Estimated by a model fitted to DFT

With ML-predicted r2SCAN, we obtain for interstitial nitrogen diffusion in carborundum (SiC) (F-43m) (3C, q=+3) a migration barrier of 2.5 eV.
Calculations on Sn on Hf's site next to interstitial vanadium (V, which isn't a vacancy) in monoclinic HfO2 (P21/c) with estimated HSE06 (remark: shallow levels aren't counted) yield a (2-/3-) CTL above the VBM of 5.35 eV.